Surrogate-model predictions

Pm-3m ThTe(111) on Pm-3m Cu3Au(110); surrogate r²SCAN+rVV10; ideal work of separation (W_sep) 3.25 J/m²